Machine-learning estimates, not calculations

LaSb(100) on Sn(110) / surrogate r²SCAN+rVV10 / interface separation energy 0.95 J m-2
P-3m1 SiTe2(0001) on Pm-3n Mo3Si(110) / surrogate r²SCAN+rVV10 / interface separation energy 3.11 J m-2